Estimated by a model fitted to DFT

orthorhombic Pd$_7$Se$_4$(010) on a CaCu5-type ThIr$_5$(10$\bar{1}$0) substrate; ML-predicted r2SCAN+rVV10; work of separation: 3.14 J/m²
PbFCl-type BaHBr(001) on a cubic KBr(110) substrate; ML-predicted r2SCAN+rVV10; work of separation: 0.3 J/m²
Fm-3m MgO(100) on F-43m TaRuSb(110); ML-predicted r2SCAN+rVV10; work of separation: 0.97 J/m²
Fm-3m InTe(100) on I4/mmm Pt2Si(100); ML-predicted r2SCAN+rVV10; work of separation: 1.35 J/m²
cubic ZnSe(110) on a tetragonal MgSiAs$_2$(001) substrate; ML-predicted r2SCAN+rVV10; work of separation: 0.78 J/m²
fcc Ag(100) on a tetragonal Mo$_3$B$_2$(201) substrate; ML-predicted r2SCAN+rVV10; work of separation: 2.51 J/m²
Fm-3m potassium hexachloroplatinate (100) grown on P2_13 osmium monosilicide (100); ML-predicted r2SCAN+rVV10; work of separation: 1.12 J/m²
trigonal Ac$_2$O$_3$(0001) on an InSe(0001) (P$\bar{6}$m2) substrate; ML-predicted r2SCAN+rVV10; work of separation: 0.83 J/m²